Calculated results with some random noise added

Al2O3 (C2/m), La migration by the interstitial mechanism, θ-phase, charge +3 | approximate r2SCAN | hopping barrier for long-range diffusion (along [0 1 0]) 0.93 eV
SiC (F-43m), migration of interstitial Co, 3C, charge +1, unpaired electrons: 2 | approximate HSE06 | rate-limiting migration barrier (in all three dimensions) 2.25 eV
bulk 2H-MoS2, Zn interstitial [+2] | approximate HSE06 | migration barrier (within the (0 0 1) plane) 0.47 eV
In2O3, Ag on interstitial sites with charge +1, bixbyite | approximate HSE06 | hopping barrier for long-range diffusion (in all three dimensions) 1.15 eV